Estimated by a model fitted to DFT

Formula  Space group  System  Method  Result
α-Al2O3  R-3c  Li substituting for Al paired with a Te_O substitution  estimated HSE06  complex binding energy for total charge +5 5.07 eV
HfSiO4  I41/amd  sodium atom occupying a silicon site next to yttrium replacing a hafnium atom  ML-predicted HSE06  binding energy (positive if they attract) (Na_Si(+2) + Y_Hf(-1) → Na_Si–Y_Hf(+1)) 0.73 eV